Estimates for ideal, clean interfaces

the TaB2(10-12) (P6/mmm)/AlF3(01-12) (R-3c) interface was studied in ML-r2SCAN+rVV10 (remark: this method failed a lab check: work of separation), where its interfacial work of separation equals 0.7 J/m^2. the CaTi2O4(010) (Cmcm)/GaN(110) (F-43m) interface was studied in ML-r2SCAN+rVV10 (remark: this method failed a lab check: work of separation), where its interfacial work of separation equals 2.2 J/m^2. the CoSi2(110) (Fm-3m)/Cu2SiS3(010) (Cc) interface was studied in ML-r2SCAN+rVV10 (remark: this method failed a lab check: work of separation), where its interfacial work of separation equals 1.7 J/m^2. the Ni3Sn4(100) (C2/m)/RbLuS2(0001) (R-3m) interface was studied in ML-r2SCAN+rVV10 (remark: this method failed a lab check: work of separation), where its interfacial work of separation equals 0.4 J/m^2. Within ML-r2SCAN+rVV10, the Cr3C2(001) (Pnma)/SnO(001) (P4/nmm) interface (remark: this method failed a lab check: work of separation) is found to have an interfacial work of separation of 1.5 J/m^2. the ZnSe2(110) (Pa-3)/HgCdTe2(100) (P-4m2) [zincblende (110)] interface was studied in ML-r2SCAN+rVV10, where its interfacial work of separation equals 0.8 J/m^2. the Ag2F(01-11) (P-3m1)/LaRh(010) (Cmcm) interface was studied in ML-r2SCAN+rVV10, where its interfacial work of separation equals 2.3 J/m^2. Fm-3m SnF3(100) on Pm-3m SrTiO3(100) was studied in ML-r2SCAN+rVV10, where its interfacial work of separation equals 1.1 J/m^2. Within ML-r2SCAN+rVV10, the CaTiO3(010) (Pnma)/ZnS(110) (F-43m) interface is found to have an interfacial work of separation of 0.8 J/m^2. the Mo(100) (Im-3m)/LaSe(100) (Fm-3m) interface was studied in ML-r2SCAN+rVV10, where its interfacial work of separation equals 2.2 J/m^2. Within ML-r2SCAN+rVV10, the MnGa(001) (P4/mmm)/Ca2AsI(10-14) (R-3m) interface (remark: this method failed a lab check: work of separation) is found to have an interfacial work of separation of 1.2 J/m^2. Within ML-r2SCAN+rVV10, the TiSi2(010) (Cmcm)/Mo3Ge(100) (Pm-3n) interface is found to have an interfacial work of separation of 4.6 J/m^2. the HfMo2(100) (Fd-3m)/Ir(110) (Fm-3m) interface was studied in ML-r2SCAN+rVV10, where its interfacial work of separation equals 6.5 J/m^2. Within ML-r2SCAN+rVV10, the CaAg(111) (Cmcm)/ErMg(100) (Pm-3m) interface is found to have an interfacial work of separation of 1.6 J/m^2. Within ML-r2SCAN+rVV10, the ZrSi(001) (Cmcm)/KSmS2(0001) (R-3m) interface (remark: this method failed a lab check: work of separation) is found to have an interfacial work of separation of 0.2 J/m^2. Within ML-r2SCAN+rVV10, the TaTe2(20-1) (C2/m)/Co2MnSn(111) (Fm-3m) interface is found to have an interfacial work of separation of 1.8 J/m^2.